Estimates for ideal, clean interfaces

| crystal | functional | remark | ideal work of separation (W$_{sep}$) [J/m2] |
|---|---|---|---|
| YB$_2$(10$\bar{1}$1) [P6/mmm]/Sb$_2$S$_3$(100) [Pnma] stack | ML-r2SCAN+rVV10 | this method failed a lab check: work of separation | 2.12 |